Neural-network predictions for possibly hypothetical materials.

Calculations on the neutral Va$_\text{Sc}$ defect in Sc$_{6}$CoSi$_{2}$ in No. 189 (Sc-rich conditions) with ML-DFT (r2SCAN) yield a defect formation energy of 2.0 eV. Calculations on ScCuN$_{2}$ in No. 129 with ML-DFT (r2SCAN) yield an intraband plasma frequency of 4.2 eV. With ML-r2SCAN+rVV10, we obtain for cubic RuSi(100) covered by trigonal GeO$_{2}$(10$\bar{1}$0) (remark: this method failed a lab check) an interface separation energy of 2.7 J/m^2. Calculations on CuPd(110) on CaO(001) (rock salt structure) with ML-r2SCAN+rVV10 with HSE06 band edges yield an electron injection barrier of 3.0 eV. With ML-DFT (r2SCAN), we obtain for the (210) surface of Ba2RbGaO4 in P4/mmm an ionization potential (IP) of 3.2 eV. With ML-r2SCAN+rVV10, we obtain for the Sr(111)/X1 oxyorthosilicate-structured La$_{2}$SiO$_{5}$($\bar{1}$01) interface (remark: this method failed a lab check) a work of interfacial separation per unit area of 0.8 J/m^2. Calculations on an orthorhombic Cu$_{2}$SnTe$_{3}$(121)/rhombohedral GaF$_{3}$(01$\bar{1}$2) stack with ML-r2SCAN+rVV10 with HSE06 band edges (remark: this method failed a lab check) yield an electron injection barrier of 0.9 eV. With ML-r2SCAN with hybrid band edges, we obtain for an amorphous Ho$_{0.8}$Zr$_{0.2}$N$_{2}$/4H-SiC gate stack (remark: a learned potential made the glass; this method failed a lab check; 4f levels left out) an electron tunneling barrier of -0.7 eV. With ML-r2SCAN+rVV10 with HSE06 band edges, we obtain for Fm-3m ZrB12(111) on C2/c ZnSiO3(100) (remark: this method failed a lab check) an electron injection barrier of 1.6 eV. Calculations on amorphous silicon aluminum oxynitride (Al/(Si+Al) = 0.31, N/(N+O) = 0.21) with an ML model of a learned potential yield a mass per unit volume of 2.6 g/cm^3. Calculations on LiCuGaInS$_{4}$ in No. 7 with ML-DFT (r2SCAN) yield a shear modulus of 26 GPa. Calculations on a dilute Mn solute in Pt in Fm-3m with ML-DFT (r2SCAN) yield an E$_{sol}$ relative to the pure solute element of -2.2 eV.